Estimated by a model fitted to DFT

compound, method, work of separation (WoS) [J m-2]
Im3̄m Ta (110) on Fm3̄m Ir (111), surrogate r²SCAN+rVV10, 6.3
Imma BaAg₂ (011) on I4/mmm HfH₂ (101), surrogate r²SCAN+rVV10, 1.15